Surrogate-model predictions

{"compound": "θ-Al2O3", "space_group": "C2/m", "system": "C on O's site next to interstitial N", "method": "surrogate HSE06", "remark": "shallow levels aren't counted", "donor ionization energy (+/0) [eV]": 2.94}
{"compound": "tin monoxide", "space_group": "No. 129", "system": "interstitial vanadium diffusion, tetragonal, charge state +2", "method": "ML-estimated r²SCAN", "migration barrier [eV]": 0.96}
{"compound": "2H-WS2", "space_group": "P63/mmc", "system": "K on W's site next to Se on S's site", "method": "ML-estimated HSE06", "remark": "shallow levels aren't counted", "trap depth Ec − Et (0/-) [eV]": 1.18}
{"compound": "tetragonal strontium titanate", "system": "pair made of Sc replacing Sr and Br replacing O", "method": "estimated HSE06", "remark": "shallow levels aren't counted", "trap level Et − Ev (2+/+) [eV]": 3.38}
{"compound": "zinc-blende GaAs", "space_group": "F-43m", "system": "interstitial H next to interstitial Li", "method": "surrogate HSE06", "remark": "shallow levels aren't counted", "trap level Et − Ev (2+/0) [eV]": 0.39}
{"compound": "wurtzite gallium nitride", "space_group": "No. 186", "system": "pair made of Ni at an interstitial site and Be at an interstitial site", "method": "estimated HSE06", "Eb ((Be_i-Ni_i)²⁺ formed from Be_i²⁺ + Ni_i⁰, isolated defects minus complex) [eV]": 0.27}
{"compound": "rutile TiO2", "space_group": "P42/mnm", "system": "C on Ti's site next to N on O's site", "method": "estimated HSE06", "remark": "shallow levels aren't counted", "trap level Et − Ev (8+/7+) [eV]": 0.07}
{"compound": "monoclinic ZrO2", "space_group": "P21/c", "system": "vacancy of Zr next to interstitial K", "method": "ML-HSE06", "Eb (EF = Ev + Eg/2, isolated defects minus complex) [eV]": 2.84}